V$_{2}$MnPd$_{8}$ [C2/m]
functional: ML-DFT-r2SCAN
C33: 251 GPa

Tb$_{3}$In$_{10}$Ge$_{6}$Pd$_{6}$Au$_{4}$ [P31m]
functional: ML-DFT-r2SCAN
C33: 135 GPa

Hf5ZrZn6 [Immm]
functional: ML-DFT-r2SCAN
C33: 187 GPa

Sr$_{3}$CoRu$_{2}$O$_{9}$ [P-3m1]
functional: ML-r2SCAN+U
C33: 280 GPa

Ba$_{3}$LaAu$_{4}$ [P4/mmm]
functional: ML-DFT-r2SCAN
C33: 66 GPa

CsBaCa2SiAs [C2/m]
functional: ML-r2SCAN+rVV10
C33: 31 GPa

Cd$_{5}$In$_{2}$Se$_{8}$ [P3]
functional: ML-DFT-r2SCAN
C33: 63 GPa

MgRh$_{2}$Si$_{2}$ [I4/mmm]
functional: ML-DFT-r2SCAN
C33: 264 GPa

Ti$_{2}$W$_{3}$C$_{3}$ [R-3m]
functional: ML-DFT-r2SCAN
C33: 532 GPa

Y$_{9}$Ta$_{3}$Si$_{13}$Pd$_{3}$Pt [R-3m]
functional: ML-DFT-r2SCAN
C33: 213 GPa

ThAu2Ga4 [Cmmm]
functional: ML-DFT-r2SCAN
C33: 149 GPa

Ta$_{2}$PdGe$_{3}$ [P6$_{3}$/mmc]
functional: ML-DFT-r2SCAN
C33: 274 GPa

Ti$_{3}$Co$_{2}$Ga$_{3}$ [Cmcm]
functional: ML-DFT-r2SCAN
C33: 224 GPa

LaSi$_{3}$Ag$_{2}$Pd$_{4}$ [Pnma]
functional: ML-DFT-r2SCAN
C33: 184 GPa

In$_{3}$Sb$_{4}$AuSe$_{16}$ [Pc]
functional: ML-r2SCAN+rVV10
C33: 49 GPa

Sr$_{2}$Ca$_{2}$Sb$_{2}$S [I4/mmm]
functional: ML-r2SCAN+rVV10
C33: 98 GPa